Output of a DFT surrogate for possibly hypothetical materials:

YZrWNO₅ [No. 4] by ML-r²SCAN+U+rVV10 => heat of formation -3.0 eV per atom
IrOCl₃ [No. 136] by ML-r²SCAN+U => heat of formation -0.6 eV per atom